Estimated by a model fitted to DFT

{"formula": "α-Al2O3", "sg": "R-3c", "case": "W on Al's site next to interstitial O", "xc": "surrogate HSE06", "binding energy (positive if they attract) (W_Al(-1) + O_i(-2) → W_Al–O_i(-3)) [eV]": 0.32}
{"formula": "rutile GeO2", "sg": "P4_2/mnm, no. 136", "case": "complex of a C atom occupying a Ge lattice site and a native Ge interstitial", "xc": "estimated HSE06", "binding energy (positive if they attract) (C_Ge(0) + Ge_i(+2) → C_Ge–Ge_i(+2)) [eV]": 3.21}
{"formula": "wurtzite ZnO", "case": "complex of a Cu atom occupying a Zn lattice site and a Nb atom occupying a Zn lattice site", "xc": "ML-estimated HSE06", "binding energy (positive if they attract) (Fermi level at mid-gap) [eV]": 0.18}
{"formula": "HfO2", "sg": "Pca21", "case": "Mg on Hf's site next to interstitial F", "xc": "ML-estimated HSE06", "binding energy (positive if they attract) (between neutral defects) [eV]": 0.56}
{"formula": "InGaZnO4", "sg": "P2/m, no. 10", "case": "complex of a P atom occupying a Zn lattice site and the O vacancy, alloy with ordered site occupancy", "xc": "ML-estimated HSE06", "binding energy (positive if they attract) (P_Zn(+3) + v_O(+2) → P_Zn–v_O(+5)) [eV]": -1.21}
{"formula": "beta-Si3N4", "sg": "P6_3/m, no. 176", "case": "complex of a P atom occupying a Si lattice site and the Cr interstitial", "xc": "ML-estimated HSE06", "binding energy (positive if they attract) (P_Si(-1) + Cr_i(-1) → P_Si–Cr_i(-2)) [eV]": 2.64}
{"formula": "baddeleyite (ZrO2)", "case": "complex of an Y atom occupying a Zr lattice site and a native Zr interstitial", "xc": "estimated HSE06", "binding energy (positive if they attract) (Fermi level at the host's own trapped hole's level) [eV]": 0.78}
{"formula": "4H-SiC", "case": "complex of a Mg atom occupying a C lattice site and the Co interstitial", "xc": "surrogate HSE06", "binding energy (positive if they attract) (Mg_C(+1) + Co_i(+1) → Mg_C–Co_i(+2)) [eV]": 1.19}